Estimates, from a fitted model

Columns: ML-estimated lattice constant a [angstroms]; ML-estimated thermal conductivity λ [W/(m K)]; ML-estimated highest Γ-point phonon frequency [cm-1]; ML-estimated melting point [K]; ML-estimated heat of formation [eV/atom]
ScCo8CuGe4 (I4/mcm): 7.33 7.5 358 1430 -0.32
Rb2PdV2 (P-3m1): 4.923 4.69 319 853 0.05
Hf6Ag23 (Fm-3m): 6.99 41.0 171 1304 -0.06
ErCoSn5 (P4/mmm): 4.805 19.2 208 1069 -0.34
Ni2Sn (Fd-3m): 5.521 28.6 259 1341 -0.22
Eu(BeAs)2 (P-3m1): 3.948 9.1 488 1813 -0.79
LuFe1.6Ni0.4Ge2 (I4/mmm): 4.115 6.2 290 1520 -0.51
K2Sr2CoTe2O2 (I4/mmm): 4.657 1.47 502 1328 -1.79
IrSi3Y (I4mm): 4.131 21.7 440 1798 -0.81
Nd3Mg0.5Ge0.8Si0.2S7 (P63): 10.34 0.98 467 1544 -1.84
Rh3DySb2 (P-3m1): 5.599 10.8 231 1733 -0.79
LaFe1.74Ni0.26Si2 (I4/mmm): 4.084 4.43 393 1680 -0.60
Sb3Te4 (I-43d): 4.664 2.23 163 848 -0.12
Ca3Y2P6H6O18 (R-3): 9.43 2.39 1912 1042 -2.51
K2Zn2C6Te6N6O3 (P63cm): 9.27 1.53 2258 635 -0.25
ZrCuTi (P-62c): 3.552 20.7 272 1280 -0.12
EuScGe (I4/mmm): 4.293 2.99 229 1823 -0.80
Sm1.99Eu0.01O3 (Ia-3): 11.31 5.9 565 2554 -3.79
Zr4Fe2C (Fd-3m): 11.62 3.42 520 1712 -0.46
TaFeB (P-62m): 6.110 18.7 637 2423 -0.58
Gd2CS2O2 (P-3m1): 5.095 2.17 1233 1523 -2.48
Ti2Al0.8Ga0.2C (P63/mmc): 3.117 32.5 646 2164 -0.76
EuPt5 (P6/mmm): 5.399 28.2 220 2216 -0.52
Sc3BiC (Pm-3m): 4.442 14.0 495 2127 -0.83